# Properties predicted by machine learning for possibly hypothetical materials (not simulated directly)

Calculations on CuPd (110) on Al2O3 (11−20) (corundum type) with ML-r2SCAN+rVV10 (remark: this method failed a lab check) yield a W_sep of 1.31 J m-2.

Calculations on CuZn (110) on β-YF3-type YF3 (111) with ML-r2SCAN+rVV10 (remark: this method failed a lab check) yield a W_sep of 0.49 J m-2.

Calculations on Pt (111) on cubic perovskite-type SrVO3 (110) with ML-r2SCAN+rVV10 (remark: this method failed a lab check) yield a W_sep of 1.21 J m-2.

With ML-r2SCAN+rVV10, we obtain for K(110) on HfO2(001) (tetragonal zirconia structure) (remark: this method failed a lab check) a W_sep of 0.55 J m-2.